| crystal | functional | remark | result |
|---|---|---|---|
| Co₃W electrode on HfO₂ | ML-DFT (r2SCAN) | a learned potential made the glass; this method failed a lab check | EWF 4.18 eV |
| amorphous cobalt-silicon (85 at.% Co and 15 at.% Si) | ML-DFT (r2SCAN) | a learned potential made the glass | ρ 8.24 g/cm^3 |